Properties predicted by machine learning for materials that may not exist (not simulated directly).

CaS(100) [Fm-3m] with a Pb₂ZrTiO₆(110) [I4mm] [perovskite (100)] overlayer was studied in ML-r2SCAN+rVV10 (remark: this method failed a lab check), where its work of separation equals 1.5 J/m².
Si(100) [Fd-3m] with a SrBiO₃(011) [P2₁/c] overlayer was studied in ML-r2SCAN+rVV10 (remark: this method failed a lab check), where its work of separation equals 2.9 J/m².
Within ML-r2SCAN+rVV10, RbAuCl₃(112) [I4/mmm] with a BAs(110) [F-43m] overlayer (remark: this method failed a lab check) is found to have a work of separation of 1.0 J/m².
Within ML-r2SCAN+rVV10, C2/m NbSb2(20-1) on F-43m ZnTe(100) (remark: this method failed a lab check) is found to have a work of separation of 0.6 J/m².